Machine-learning estimates, not calculations

Task: estimate the surrogate r2SCAN+rVV10 result for Mn2Au(001) deposited on ZrRu(110).
Answer: work of separation (WoS) 3.6 J/m²

Q: What does surrogate r2SCAN+rVV10 give for copper diselenide (101) deposited on magnesium silicide (110) (remark: this method failed a lab check: work of separation)?
A: The work of separation (WoS) is 1.4 J/m².

Task: estimate the surrogate r2SCAN+rVV10 result for Nb3Si2(110) deposited on samarium(0001).
Answer: work of separation (WoS) 3.4 J/m²

Q: What does surrogate r2SCAN+rVV10 give for niobium diarsenide (001) deposited on scandium diboride (10-11)?
A: The work of separation (WoS) is 3 J/m².

Q: What does surrogate r2SCAN+rVV10 give for TbMg(110) deposited on zirconium(0001)?
A: The work of separation (WoS) is 2.3 J/m².

Q: What does surrogate r2SCAN+rVV10 give for Cu3Au(111) on Ta2O5(110) (B-type pentoxide structure) (remark: this method failed a lab check: a work of adhesion's change between two substrates)?
A: The interfacial cleavage energy is 1 J/m².

Task: estimate the surrogate r2SCAN+rVV10 result for TmIn3(100) deposited on CaPtO3(001) (remark: this method failed a lab check: work of separation).
Answer: work of separation (WoS) 3.1 J/m²

Task: estimate the surrogate r2SCAN+rVV10 result for HoMg(110) deposited on rubidium telluride (110) (remark: this method failed a lab check: work of separation).
Answer: work of separation (WoS) 0.5 J/m²

Q: What does surrogate r2SCAN+rVV10 give for PrHg(111) deposited on barium chloride (001) (remark: this method failed a lab check: work of separation)?
A: The work of separation (WoS) is 0.7 J/m².

Q: What does surrogate r2SCAN+rVV10 give for Pca21 HfO2(100) on P4/nmm BaHCl(001)?
A: The work of separation (WoS) is 0.5 J/m².

Q: What does surrogate r2SCAN+rVV10 give for titanium(10-10) deposited on Nb3B4(001)?
A: The work of separation (WoS) is 4.6 J/m².

Q: What does surrogate r2SCAN+rVV10 give for zirconium disilicide (001) deposited on iron rhodium (110)?
A: The work of separation (WoS) is 3.3 J/m².

Q: What does surrogate r2SCAN+rVV10 give for RuAl(110) on OsO2(101) (rutile structure) (remark: this method has passed no lab check, and failed one on pairs that react)?
A: The interfacial cleavage energy is 3.2 J/m².

Task: estimate the surrogate r2SCAN+rVV10 result for P6/mmm MgB2(10-10) on P63/mmc Mo2GaC(10-12).
Answer: work of separation (WoS) 4.3 J/m²

Q: What does surrogate r2SCAN+rVV10 give for CaCd2P2(0001) deposited on Ho2O2Se(0001)?
A: The work of separation (WoS) is 0.6 J/m².

Q: What does surrogate r2SCAN+rVV10 give for Ti2AlC(0001) deposited on Nb2B3(010)?
A: The work of separation (WoS) is 3.9 J/m².